Formula & Space group & Theory & Static dielectric constant κ \\
\hline
NaSr8Cu3(AsO4)7(SeO4) & P1, No. 1 & ML-r²SCAN+U, with HSE06's ε∞ & 8.8 \\
Sr2IrTaO6 & P63/mmc, No. 194 & ML-r2SCAN meta-GGA & 22.5 \\
bismuth iron molybdate (Bi3FeMo2O12) & Ima2, No. 46 & ML-r2SCAN meta-GGA & 34.4 \\
Ba5Sr12Sc2O20 & R3m, No. 160 & ML-r2SCAN meta-GGA & 20.2 \\